Estimates for ideal, clean interfaces

Crystal  Theory  Remark  Ideal work of separation [J/m^2]
A15 Nb₃Au (111) on top of B2 TiTc (100)  ML-r²SCAN+rVV10  -  5.4
tetragonal TiGa₃ (112) on top of tetragonal Zr₂Si (101)  ML-r²SCAN+rVV10  -  3.2
CaCu5-type ThIr₅ (10-10) on top of orthorhombic Pd₃Te₂ (010)  ML-r²SCAN+rVV10  -  2.8
trigonal GeO₂ (10-11) on top of hexagonal AlN (10-10)  ML-r²SCAN+rVV10  -  1.9
monoclinic ZrO₂ (110) on top of zircon-type HfSiO₄ (110)  ML-r²SCAN+rVV10  -  1.3
cubic CaS (100) on top of orthorhombic InI (111)  ML-r²SCAN+rVV10  -  0.4
orthorhombic Sr₃Sn₂O₇ (100) on top of cubic C (100)  ML-r²SCAN+rVV10  -  1.7
cubic AlP (111)A on top of trigonal MgBr₂ (0001)  ML-r²SCAN+rVV10  -  0.3
P63/mmc RhTe(10-10) on Pm-3m KMgH3(110)  ML-r²SCAN+rVV10  this method failed a lab check: work of separation  1.2
cubic TaC (100) on top of δ-ZnCl₂ (100)  ML-r²SCAN+rVV10  this method failed a lab check: work of separation  0.9
tetragonal MoSi₂ (001) on top of C-type Pr₂O₃ (110)  ML-r²SCAN+rVV10  this method failed a lab check: work of separation  1.7
orthorhombic ScAlO₃ (110) on top of monoclinic La₂Si₂O₇ (100)  ML-r²SCAN+rVV10  -  1.6